ML-r2SCAN+rVV10 predicts that Mg$_{2}$Ti$_{3}$In$_{3}$P$_{3}$Se$_{17}$ in C2/m, No. 12 has a predicted band gap of 0.5 eV.

ML-HSE06, on the structure from r2SCAN predicts that LiBaGdWO6 in F-43m has an electronic permittivity in HSE06 of 4.1.